Within an ML model of a dielectric-dependent hybrid + SOC, La₀.₅Bi₀.₅InO₃/PbHfO₃, strained to LaGaO₃ (001) (remark: this method failed a lab check) is found to have a CBO (PbHfO₃ − La₀.₅Bi₀.₅InO₃) of -0.73 eV.